According to ML-DFT (r2SCAN), AgCuCdSiSe4 (space group I-4) has an ε$_s$ of 11.2.
At the ML-r2SCAN and r2SCAN+rVV10 level, Cs$_2$P$_2$S$_6$ (space group #176) shows an ε$_s$ of 5.67.
According to ML-r2SCAN and r2SCAN+rVV10, Al$_5$As$_8$Ga$_3$In$_4$Sb$_4$ (space group #4) has an ε$_s$ of 13.3.
At the ML-r2SCAN+U+rVV10 and HSE06 level, Br$_3$H$_4$MnN (space group #1) shows an ε$_s$ of 7.5.
At the ML-r2SCAN+U and HSE06 level, Ba$_3$Ge$_2$MoO$_9$ (space group #26) shows an ε$_s$ of 14.5.
According to ML-r2SCAN and r2SCAN+rVV10, Cs2KInCl6 (space group R-3m) has an ε$_s$ of 6.6.
At the ML-r2SCAN+U and HSE06 level, CaNi9O10 (space group P-1) shows an ε$_s$ of 12.5.
At the ML-r2SCAN+U and HSE06 level, CrLiNiO$_8$P$_2$ (space group #7) shows an ε$_s$ of 7.2.
At the ML-DFT (r2SCAN) level, Al$_2$BeMo$_2$O$_{10}$ (space group #146) shows an ε$_s$ of 6.21.
At the ML-r2SCAN, with HSE06's ε∞ level, ClCuO$_2$Sr$_2$ (space group #166) shows an ε$_s$ of 7.0.
At the ML-DFT (r2SCAN) level, NbB5O10 (space group P21/c) shows an ε$_s$ of 5.58.
At the ML-r2SCAN+U, with HSE06's ε∞ level, CaNaNb$_2$O$_4$ (space group #147) shows an ε$_s$ of 12.3.
At the ML-DFT (r2SCAN) level, AgCdNiSe$_4$Si (space group #82) shows an ε$_s$ of 12.1.
At the ML-DFT (r2SCAN) level, Na6Pb3As4S16 (space group R3m) shows an ε$_s$ of 14.7.
At the ML-r2SCANh level, BaN$_4$O$_2$W$_2$Zn (space group #15) shows an ε$_s$ of 16.3.
According to ML-DFT (r2SCAN), Be$_3$GeN$_4$Sr (space group #156) has an ε$_s$ of 13.2.
According to ML-r2SCAN and r2SCAN+rVV10, FrOTl (space group #12) has an ε$_s$ of 11.2.
At the ML-DFT (r2SCAN) level, Bi$_2$CaTe$_4$ (space group #70) shows an ε$_s$ of 53.0.
At the ML-DFT (r2SCAN) level, CdHgMg$_2$S$_4$ (space group #121) shows an ε$_s$ of 9.2.
According to ML-DFT (r2SCAN), Sr$_2$(C$_2$O$_4$)Cl$_2$·2H$_2$O (space group #12) has an ε$_s$ of 6.6.
At the ML-r2SCAN+U level, LiO$_8$Te$_3$Y (space group #156) shows an ε$_s$ of 14.5.
According to ML-r2SCAN0, Cu$_2$O$_{15}$Rb$_6$V$_2$W$_2$ (space group #1) has an ε$_s$ of 7.1.
According to ML-DFT (r2SCAN), CdCs$_2$Se$_3$ (space group #9) has an ε$_s$ of 8.2.
At the ML-r2SCAN+U and HSE06 level, CdMn$_4$O$_5$ (space group #82) shows an ε$_s$ of 9.3.
At the ML-PBEsol+U level, CuFeO$_4$Sc (space group #10) shows an ε$_s$ of 19.0.
At the ML-r2SCAN and r2SCAN+rVV10 level, CsNaS$_4$W (space group #11) shows an ε$_s$ of 6.9.
At the ML-DFT (r2SCAN) level, CaCeGeO$_5$ (space group #15) shows an ε$_s$ of 20.5.
At the ML-DFT (r2SCAN) level, Ba$_5$O$_6$Zn (space group #12) shows an ε$_s$ of 47.9.
At the ML-r2SCAN+U and HSE06 level, Co$_2$Na$_3$O$_6$Sb (space group #12) shows an ε$_s$ of 8.9.
According to ML-r2SCAN0, CuF$_{10}$NbZn$_4$ (space group #71) has an ε$_s$ of 8.6.
At the ML-r2SCAN+U and HSE06 level, Mg$_{10}$Ni$_4$O$_{20}$P$_2$Sr (space group #5) shows an ε$_s$ of 11.6.
According to ML-hybrid DFT (HSE06), Al$_3$HfO$_{14}$Si$_2$Sr$_2$Y (space group #5) has an ε$_s$ of 11.6.